Formula; Symmetry; Functional; Static permittivity
Co(SeO4)F; P-1; ML-r2SCAN+U and HSE06; 9.4
CuLiSe4; P2_1/m; ML-r²SCAN; 15.3